# Neural-network predictions for real and hypothetical materials (not first-principles results)

formula, space group, system, functional, result
Cr10H9Cl4N3Pt, #11, -, ML-HSE06, estimated SOC-corrected band gap 1.52 eV
ScGaO3, #62, -, ML-r2SCAN, hole-polaron mass m_pol 5.5 m_e
BaCrF4, #140, "(112) facet, from the bulk band edges", ML-HSE06, electron affinity 1.36 eV
CoN, P4/mmm, -, ML-r2SCAN, theoretical density 6.15 g/cc
FrAs4O6Cl, #191, -, ML-r²SCAN+rVV10 shifted to the HSE06 gap, optical constant n at 589 nm 1.96
HfFe5, #44, -, ML-r2SCAN, optical reflectivity R at 633 nm 58.5 %
SrMgTe2, #166, -, ML-r²SCAN shifted to the HSE06 gap, refractive index nc at 589 nm 2.76
SrFe6P4Pt3O22, #6, -, ML-HSE06, optical reflectivity at photon energies below Eg 0.106